Machine-learning estimates for known or invented materials.

With ML-r²SCAN, we obtain for Sc4PtTi3 (space group Pmmm) a total solar absorptance of an opaque surface of 43.6 %.
With ML-r²SCAN, we obtain for trigonal Y6Zr3Ag7SbAu4 (space group P31m, no. 157) a total solar absorptance of an opaque surface of 44.7 %.